Estimates, from a fitted model

For each compound: ML-estimated c-axis lattice constant [Å]; ML-estimated incompressibility [gigapascals]; ML-estimated highest zone-centre phonon frequency [cm⁻¹]; ML-estimated Debye temperature [K]
Ti$_{1.056}$Fe$_{1.839}$Mo$_{0.0945}$Ta$_{0.0105}$ (P6$_3$/mmc, no. 194) = 10.3 190 363 474
CoAg$_2$GeS$_4$ (I$\bar{4}$2m, no. 121) = 10.6 62 384 244
CeGe3Ru (No. 194) = 9.4 100 282 274
LaNiGaO$_4$ (P6$_3$, no. 173) = 10.6 140 770 427
Cd$_3$AsS$_4$Br (P6$_3$mc, no. 186) = 9.5 36 374 205
TlPb$_2$I$_5$ (I4/mcm, no. 140) = 14.5 15 113 101
MgZnNiGe$_3$O$_9$ (R$\bar{3}$, no. 148) = 12.9 180 807 557
TbGa$_2$Rh$_2$ (P4/nmm, no. 129) = 9.2 130 263 242
FeHgCl$_2$O (P4$_2$/m, no. 84) = 8.9 37 631 176
NaNiAs (P4/nmm, no. 129) = 7.9 49 267 259
SrLa$_2$CuO$_5$ (I4/mcm, no. 140) = 8.5 120 654 384
TlRhF6 (R-3) = 15.6 34 566 242
Rb$_2$LiP (P6$_3$/mmc, no. 194) = 12.5 18 472 193
KZnC$_6$I$_3$O$_3$ (R$\bar{3}$, no. 148) = 13.0 13 2074 167
Mn$_{0.72}$Zn$_{0.28}$As$_2$O$_4$ (I4$_1$/a, no. 88) = 10.1 42 824 294
ZnLuMn$_4$O$_7$ (P31c, no. 159) = 9.6 140 635 421
MnTe$_{0.3}$Pt$_{4.7}$ (P6/mmm, no. 191) = 6.4 230 217 229
PrZnGa$_3$ (I4mm, no. 107) = 11.0 76 244 309
Sr$_2$CuTe$_{0.27}$Cr$_{0.73}$O$_6$ (I4/m, no. 87) = 8.3 120 804 386
Fe$_2$O$_9$Te$_3$ (P6$_3$/m, no. 176) = 7.6 41 827 280
NdClSe (P4/nmm, no. 129) = 7.6 68 233 262
FeBiTeO6 (P-3) = 6.2 140 715 389
SmNiAsO (P4/nmm, no. 129) = 8.4 100 449 277
Rb$_2$Na$_4$Fe$_2$O$_5$ (P4$_2$/mnm, no. 136) = 7.2 48 619 312